Neural-network predictions for real and hypothetical materials

ML-r2SCAN with HSE06 band edges gives V(S) in Ga2S2Se [#164] (remark: further charges may be stable) an acceptor ionization energy (0/-) of 1.50 eV.

ML-DD-RSH-CAM predicts that Se vacancy in Zn4Se3S [P-43m] (remark: further charges may be stable) has an acceptor ionization energy (0/-) of 2.89 eV.

ML-r2SCAN with HSE06 band edges gives Li(Ca) in CaCrO4 [#63] (remark: further charges may be stable) an acceptor ionization energy (0/-) of 1.09 eV.

ML-DFT-HSE06 gives S(N) in Mo2N7Sr5 [#2] (remark: further charges may be stable) an acceptor ionization energy (0/-) of 1.84 eV.

ML-DFT-HSE06 gives Sb(Se) in PRuSe [#14] (remark: further charges may be stable) an acceptor ionization energy (0/-) of 0.09 eV.

ML-r2SCAN with HSE06 band edges predicts that H(N) in ordered In0.5Sc0.5N [#33] (remark: further charges may be stable) has an acceptor ionization energy (0/-) of 2.72 eV.

ML-DFT-HSE06 gives O(i) in HNa3O2 [#72] (remark: further charges may be stable) an acceptor ionization energy (0/-) of 2.40 eV.

ML-r2SCAN with HSE06 band edges gives W on Nb's site in InNbO4 [P2/c] (remark: further charges may be stable) an acceptor ionization energy (0/-) of 4.44 eV.

ML-r2SCAN+rVV10 with HSE06 band edges predicts that Bi(Te) in BiKTe2 [#166] (remark: further charges may be stable) has an acceptor ionization energy (0/-) of 0.54 eV.

ML-DFT-HSE06 gives Al on Sn's site in Zn2Sn2AsP3 [C2] (remark: further charges may be stable) an acceptor ionization energy (0/-) of 0.02 eV.

ML-r2SCAN with HSE06 band edges gives As vacancy in GaAl3As4 [P-43m] (remark: further charges may be stable) an acceptor ionization energy (0/-) of 1.21 eV.

ML-DFT-HSE06 predicts that Li(Zn) in CuInS5Zn3 [#1] (remark: further charges may be stable) has an acceptor ionization energy (0/-) of 0.13 eV.

ML-r2SCAN with HSE06 band edges predicts that P(S) in CuGaMg2S4 [#121] (remark: further charges may be stable) has an acceptor ionization energy (0/-) of 1.41 eV.

ML-DD-RSH-CAM predicts that Se vacancy in Ag2Ga2TeSe3 [C2] (remark: further charges may be stable) has an acceptor ionization energy (0/-) of 1.30 eV.

ML-DD-RSH-CAM predicts that V(In) in InO6Y3 [#206] (remark: further charges may be stable) has an acceptor ionization energy (0/-) of 2.47 eV.

ML-DFT-HSE06 predicts that Cl(O) in O6ScY3 [#206] (remark: further charges may be stable) has an acceptor ionization energy (0/-) of 5.07 eV.